Surrogate-model predictions

The nearest-neighbour configuration of N at an interstitial site and F on the N sublattice in wurtzite GaN (space group P63mc) was studied in surrogate HSE06 (remark: shallow levels aren't counted), where its +2/+1 ionization level above the VBM equals 0.32 eV.

The Li_i defect immediately neighbouring substitutional Mn on the In site in cubic In2O3 was studied in surrogate HSE06 (remark: shallow levels aren't counted), where its position of the +3/+2 level above the VBM equals 0.21 eV.

Within ML-estimated HSE06, a nearest-neighbor pair of a Ti_Ga substitution and scandium on the gallium site in beta-Ga2O3 (space group C2/m) is found to have a charge-conserving binding energy for Sc_Ga(0) + Ti_Ga(+1) → Sc_Ga–Ti_Ga(+1) of 0.11 eV.

Within ML-predicted HSE06, the Mg_Ce-Te_O pair in ceria (CeO2) (remark: shallow levels aren't counted) is found to have a (+2/0) level measured from the valence band maximum of 1.64 eV.

In on Sn's site next to In on Sn's site in α-SnO (space group P4/nmm) was studied in surrogate HSE06, where its pair binding energy at total charge -1 equals 0.05 eV.

A chromium atom at an interstitial site beside niobium substituting for germanium in germanium was studied in ML-HSE06, where its binding energy, neutral complex from neutral partners equals 1.14 eV.

Within surrogate HSE06, Pt migration by the interstitial mechanism in BeO (space group P63mc) (wurtzite, charge +2) is found to have an activation energy for migration of 1.43 eV.

Within surrogate HSE06, Be occupying one Si site adjacent to As at a site normally held by Si in zinc-blende SiGe (space group F-43m) (an ordered alloy) is found to have a charge-neutral pair binding energy of 1.68 eV.

The V_W-Na_i pair in 2H-WS2 (space group P63/mmc) was studied in ML-estimated HSE06, where its binding energy (positive if they attract) (v_W(-1) + Na_i(+1) → v_W–Na_i(0)) equals 0.85 eV.

An interstitial vanadium atom complexed with substitutional arsenic on the molybdenum site in molybdenite (molybdenum disulfide) (space group P63/mmc, hexagonal) was studied in ML-HSE06, where its complex binding energy (p-type limit, E_F = E_v, energy cost of separating the pair) equals 1.01 eV.

Within surrogate HSE06, the -1 state of La on the Si site paired with a Si vacancy in 3C-SiC is found to have a migration barrier of 5.02 eV.

One Mg atom in place of a host Hf atom and Hf on the O sublattice side by side in Hf0.5Zr0.5O2 in hafnia's polar orthorhombic form, with Hf and Zr in alternate (001) planes was studied in estimated HSE06, where its binding energy (positive if they attract) (Hf_O(+4) + Mg_Hf(-2) → Hf_O–Mg_Hf(+2)) equals 2.89 eV.

Within ML-HSE06, a Na_Si substitution paired with interstitial Na in alpha-quartz SiO2 (space group P3221) (remark: shallow levels aren't counted) is found to have a ε(+1/0) − E_V of 1.05 eV.

As migration by the vacancy mechanism in Al2O3 (space group R-3c) (corundum, on O's site, paired with a vacancy of O, charge +1) was studied in ML-HSE06, where its migration barrier equals 2.9 eV.

Within surrogate HSE06, a nearest-neighbor pair of Zr at a Cu site and Cl at an O site in cuprite Cu2O is found to have a reaction energy gain for Cl_O(-1) + Zr_Cu(+1) → Cl_O–Zr_Cu(0) of 0.85 eV.

A Ta atom occupying a Ge site beside an In atom occupying a Ge site in quartz-type GeO2 was studied in ML-predicted HSE06, where its binding energy (positive if they attract) (In_Ge(+1) + Ta_Ge(+1) → In_Ge–Ta_Ge(+2)) equals -0.15 eV.

A nearest-neighbor pair of N at an As site and substitutional Cu on the B sublattice in zinc-blende BAs was studied in estimated HSE06, where its binding energy with pair and constituents neutral equals 1.2 eV.

Within ML-estimated HSE06, a complex of Lu substituting for Ti and Sn substituting for Ti in rutile TiO2 is found to have a binding energy (positive if they attract) (Lu_Ti(0) + Sn_Ti(0) → Lu_Ti–Sn_Ti(0)) of -0.06 eV.

Within surrogate HSE06, one Co atom in an interstitial position in the first coordination shell of interstitial Fe in diamond cubic Si (remark: shallow levels aren't counted) is found to have a ε(+2/+1) above the valence band maximum of 0.27 eV.

The 1NN complex of a single Al vacancy with a single Sn atom replacing Al in rhombohedral perovskite LaAlO3 was studied in ML-HSE06, where its complex binding energy with E_F at mid-gap equals 0.54 eV.

Within ML-predicted HSE06, a nearest-neighbor pair of interstitial Hf and the O vacancy in HfO2 (space group Pca21) is found to have a binding energy of the neutral pair of 1.8 eV.

Within estimated HSE06, Ca on Ti's site next to I on O's site in tetragonal SrTiO3 (remark: shallow levels aren't counted) is found to have a +3/+1 ionization level above the VBM of 0.73 eV.

In substituting for Zn as a nearest neighbour of the Y_Zn substitutional defect in wurtzite ZnO was studied in ML-predicted HSE06, where its fixed-charge binding energy for In_Zn(+1) + Y_Zn(+1) → In_Zn–Y_Zn(+2) equals -0.46 eV.

Sn on Al's site next to Y on Al's site in wurtzite AlN was studied in ML-HSE06, where its binding energy (positive if they attract) (Sn_Al(-1) + Y_Al(0) → Sn_Al–Y_Al(-1)) equals 0.29 eV.